Approximate values from a learned model for known or invented materials (not calculations):

Y$_7$Mn$_6$Cr$_2$Te$_{14}$ (yttrium manganese chromium telluride) in P4$_3$32, cubic by ML-HSE06 hybrid DFT -> estimated E$_g$ 0.17 eV
PdGaGeIrTe$_2$ in P2$_1$/c, monoclinic, germanium-site vacancy by ML-r2SCAN with HSE06 band edges (remark: further charges may be stable) -> ε(1+/0) − E$_v$ 0.21 eV
amorphous Ge13Ga7Se65Te15 by ML-r2SCAN+D3 (remark: a learned potential made the glass) -> estimated electronic band gap ignoring tail states 1.38 eV
Zn-In compound Zn$_4$In$_3$ in Cmmm, orthorhombic, (201) slab by ML-r2SCAN meta-GGA -> work function 4.08 eV
amorphous As21Sb3Se36Te40 by ML-r2SCAN meta-GGA (remark: a learned potential made the glass) -> static relative permittivity ε$_r$ 21.9
Ba7Sr16BO16 in I-42m by ML-DFT (PBEsol) -> B$_0$ 41.8 GPa
amorphous Be$_{0.9}$Hf$_{0.1}$O$_{1.1}$ on 1L MoSe$_2$ by ML-r2SCAN with hybrid band edges (remark: a learned potential made the glass; this method failed a lab check) -> conduction band offset (Be$_{0.9}$Hf$_{0.1}$O$_{1.1}$ relative to MoSe$_2$) 3.17 eV
amorphous ZrO$_2$–BiRu interface by ML-r2SCAN meta-GGA (remark: a learned potential made the glass) -> work of adhesion W$_{ad}$ for rigid separation 0.09 J/m²